Estimated by a model fitted to DFT

* orthorhombic PtSi(011) on top of rhombohedral NaErS2(0001): estimated r²SCAN+rVV10 (remark: this method failed a lab check: work of separation) work of separation 0.6 J m⁻²
* orthorhombic Rh2O3(001) on top of antifluorite Na2Te(110): estimated r²SCAN+rVV10 work of separation 1.7 J m⁻²
* P63/mmc Pt2B(0001) on Cmcm Hf3AlN(001): estimated r²SCAN+rVV10 work of separation 4.4 J m⁻²
* Pb(001) on B-ended TaB2(0001) (aluminium diboride structure): estimated r²SCAN+rVV10 (remark: this method has passed no lab check, and failed one on pairs that react) work of separation 1.3 J m⁻²
* cubic NiAl(111) on top of cubic HfO2(110): estimated r²SCAN+rVV10 (remark: this method failed a lab check: work of separation) work of separation 2.2 J m⁻²
* film of Ta(110) on KTaO3(110) (cubic perovskite type): estimated r²SCAN+rVV10 (remark: this method failed a lab check: a work of adhesion's change between two substrates) work of separation 1.9 J m⁻²
* I4/mmm WSi2(101) on P6/mmm YSi2(10-11): estimated r²SCAN+rVV10 work of separation 2 J m⁻²
* R-3m Bi(0001) on Pm-3m TmIn3(100): estimated r²SCAN+rVV10 work of separation 0.9 J m⁻²
* Be(0001) on YPO4(100) (zircon structure): estimated r²SCAN+rVV10 (remark: this method failed a lab check: a work of adhesion's change between two substrates) work of separation 0.7 J m⁻²
* cubic Co2MnSi(110) on top of cubic YPt3(110): estimated r²SCAN+rVV10 work of separation 4.3 J m⁻²
* body-centered cubic Li(111) on top of rhombohedral Al2O3(0001): estimated r²SCAN+rVV10 (remark: this method failed a lab check: work of separation) work of separation 2.4 J m⁻²
* orthorhombic CuSe2(101) on top of orthorhombic V3B4(001): estimated r²SCAN+rVV10 work of separation 3.6 J m⁻²
* orthorhombic ScSi(111) on top of orthorhombic Zn2SnO4(100) [spinel (110)]: estimated r²SCAN+rVV10 (remark: this method failed a lab check: work of separation) work of separation 2.4 J m⁻²
* tetragonal TaAs(001) on top of HfO2(010) [Pbca]: estimated r²SCAN+rVV10 (remark: this method failed a lab check: work of separation) work of separation 2.8 J m⁻²
* orthorhombic VB(010) on top of hexagonal MoTe2(0001): estimated r²SCAN+rVV10 (remark: this method failed a lab check: work of separation) work of separation 1.8 J m⁻²
* body-centered cubic V(111) on top of orthorhombic ZrGe2(001): estimated r²SCAN+rVV10 work of separation 3.5 J m⁻²